About these data: all values are estimated by a machine-learned model of the named method and are neither calculated nor measured. Some random noise has been added.

Within ML-predicted HSE06, the binding energy (drop in energy from two distant neutral defects to one neutral pair) for a defect pair in Ge with Ru at an interstitial site next to interstitial B comes to about 2.39 eV.
As for the 1NN complex of a vacancy left by a missing Sr atom with the Zr_Sr substitutional defect in tetragonal SrTiO3 (remark: all defects neutral), the pair binding energy with ML-predicted HSE06 comes out at 3.2 eV.
For CeO2 containing Cr occupying one Ce site and a single Mo interstitial as nearest neighbours (remark: all defects neutral), we find the ML-predicted HSE06 binding energy to be about 3.65 eV.
This section concerns NbC(001) (rock salt structure) covered first with 1.4e15 atoms/cm² of Mn and then with Mg(0001) (remark: not checked against measurements), whose separation energy per unit area (after relaxation, impurity kept on the side that minimizes the energy) in ML-predicted r2SCAN is about 2.8 J/m².
The ML-predicted HSE06 pair binding strength (energy by which the neutral pair lies below its separate neutral constituents) for a pair of adjacent defects in rutile SnO2 comprising Ru at an interstitial site and one Mo atom in an interstitial position is about 0.40 eV.
The ML-predicted HSE06 prediction for the binding energy (drop in energy from two distant neutral defects to one neutral pair) of a single S interstitial and Al substituting for Si in adjacent positions in the Si2N2O lattice is 2.02 eV.
If you need the relaxed separation work for Ag(001) on delafossite-type PtCoO2(01-12) with 3.5 C atoms per square nanometre trapped beneath the film (remark: not checked against measurements), ML-predicted r2SCAN gives 1.42 J/m².
The ML-predicted r2SCAN value of the interfacial segregation energy for one Ag atom in an interstitial position at the buried interface of NiB-covered Si(001) (remark: an idealized interface) is -2.1 eV.
If ML-predicted r2SCAN is used for Cr(110) on Si2N2O(010) (sinoite structure) with O impurities at 8.1e14 cm⁻² between them (remark: not checked against measurements), the resulting relaxed work of separation (impurity left on the energetically preferred surface) is about 1.65 J/m2.
We consider the C_i defect trapped by a complex of one vacancy and three Mg on adjoining lattice sites in Si (Fd-3m), for which the ML-predicted HSE06 attachment energy (one extra neutral interstitial joining a neutral cluster, positive if bound) is 2.9 eV.
Applied to Sn substituting for Si where Re (hcp) meets Si(001) (remark: an idealized interface), ML-predicted r2SCAN gives the segregation energy (minimum dopant energy over interface sites minus its energy within the semiconductor) as about -0.4 eV.
Entry for the Ti3Ga (relaxed from COD 1523233)/Si(111) heterointerface hosting a single Be atom replacing Si (remark: an idealized interface): ML-predicted r2SCAN interface segregation energy = -1.82 eV.
If ML-predicted HSE06 is used for a defect pair in SiGe, ordered as zinc blende (the real alloy is random) with Cu occupying one Si site next to one N atom in an interstitial position, the resulting neutral complex binding energy is 0.86 eV.
The segregation energy (energy change on moving the dopant from inside the semiconductor to its most stable interface site) for Se substituting for Si at the boundary between SiGe(001) and a film of CoSi2 (fluorite type) (remark: an idealized interface), according to ML-predicted r2SCAN, is -1.67 eV.
Note on one Fe atom in an interstitial position and the As_In substitutional defect on neighbouring sites in bixbyite In2O3: binding energy (neutral pair relative to its separate neutral parts, positive if bound) with ML-predicted HSE06 is about 1.2 eV.
For reference, the ML-predicted HSE06 full dissociation energy (cost of separating the cluster into a vacancy and individual dopants, all neutral) for a vacancy decorated with two B and one Zn on adjacent substitutional sites in silicon is 3.15 eV.
Density functional theory with ML-predicted r2SCAN puts the separation energy per unit area (after relaxation, impurity kept on the side that minimizes the energy) for rhombohedral perovskite-type LaAlO3(10-10) coated with Rh(111), with 5.7e14 N atoms per square centimetre at the boundary (remark: not checked against measurements) at 0.6 J/m².
